Estimates, from a fitted model

# ML-estimated band gap [eV]; ML-estimated hardness [GPa]; ML-estimated ΔH_f [eV/atom]; ML-estimated linear thermal expansion coefficient [10⁻⁶ K⁻¹]; ML-estimated thermal conductivity k [W/(cm K)]
Li₂SrSe₄Ge: 2.5 2.2 -1.28 18.2 0.0154
CdCu3Te2Cl4: 1.9 1.2 -0.66 14.9 0.0091
cubic OsRhAs₆ [Im3̄, #204]: 0.56 8 -0.36 7.5 0.068
Cu1.79Ag0.21ZnSnSe4: 1.0 2.3 -0.48 9.1 0.0241
CsZr₂Se₄Br: 1.5 1.7 -1.62 19.3 0.0084
Zn0.98Sb0.02O: 3.3 4.7 -1.80 4.7 0.213
Sr₃Cu₂(ClO₂)₂: 1.5 3.8 -2.26 16.8 0.0305
TlCeSe₂: 1.6 1.4 -1.56 12.8 0.0103
KPS₂O₇: 6.1 2.5 -1.83 30.1 0.0214
rhombohedral Ga₀.₅La₁.₅O₃ [R3̄c, #167]: 5.1 7.9 -3.42 10.2 0.0299
CrCs3P2S11: 1.9 1.3 -0.83 23.7 0.0083
HgHBrO₄: 3.9 1.3 -0.34 29.8 0.0084
Ag3InSe3: 1.0 0.9 -0.32 14.5 0.00300
Lu₀.₄Nd₀.₆VO₄: 3.6 6.3 -3.14 4.6 0.061
SrPd(IO₃)₄: 1.9 2.6 -0.76 23.9 0.0131
LiSrPS₄: 3.8 2.1 -1.31 17.2 0.0153
Tl₆TeI₄: 1.8 0.41 -0.52 30.3 0.00313
orthorhombic Ir₀.₇₅Zr₀.₂₅O₅S [Pnma, #62]: 2.2 6.0 -1.49 9.2 0.0376
Na₂HgSnSe₄: 1.9 1.0 -0.73 22.0 0.0060
Tl₀.₉₄Rb₀.₀₆F: 3.9 0.66 -1.75 29.6 0.0068
Sn₀.₀₈Zr₀.₉₂O₂: 5.3 11 -3.66 7.5 0.0476
SiSe₁.₉S₀.₁O₆: 5.7 5.1 -1.60 17.6 0.0355
Al₂Ga₂Ge₀.₉₉O₈Si₀.₀₁: 5.7 12 -2.66 5.5 0.061
GeS0.74Se0.26: 1.5 1.4 -0.34 13.8 0.0145